Surrogate-model predictions

1. monoclinic HfO2, La substituting for Hf adjacent to the F-on-O substitution: ML-estimated HSE06 binding energy evaluated at the host's own trapped hole's level 0.08 eV